crystal; functional; remark; density [g/cm³]
melt-quenched amorphous Pb0.42Si0.3Al0.28O1.44; ML-r2SCAN+rVV10; a learned potential made the glass; 5.4
melt-quenched amorphous Te0.71Zr0.15S0.09Se0.05; ML-r2SCAN+rVV10; a learned potential made the glass; 5.3
a-Co0.81B0.17Zr0.02; ML-r²SCAN; a learned potential made the glass; 8.4
melt-quenched amorphous Al0.85Hf0.08La0.07O1.54; ML-r2SCAN+rVV10; a learned potential made the glass; 4.1
melt-quenched amorphous Si0.58B0.19Ca0.17Al0.06O1.71; ML-r2SCAN+rVV10; a learned potential made the glass; 2.4
amorphous Si81Mo16Ge3 oxide; ML-r2SCAN+rVV10; a learned potential made the glass; 2.7
melt-quenched amorphous Se0.73Sn0.15As0.1Ge0.02; ML-r2SCAN+rVV10; a learned potential made the glass; 4.6
amorphous Nb85Si15 oxide; ML-r2SCAN+rVV10; a learned potential made the glass; 3.8